Estimates, from a fitted model

ML-estimated formation enthalpy [eV atom⁻¹]
I2O7: -0.14
ScSbO4: -2.65
CdAlSiO4F: -2.92
InF: -1.80
SrCl2O6: -0.87
Li5Si2: -0.25
Li3InCl6: -1.80
RbTcSe4: -0.63
ZrCu2: -0.17
SiNi2Te: -0.37
Pb3Au5: -0.04
Li9Ga2Fe3F24: -2.94
Yb17Si4: -0.30
HoAgF4: -3.27
B4.222C0.9N0.1: -0.16
tetragonal Cs2ZnF4 [#139]: -2.90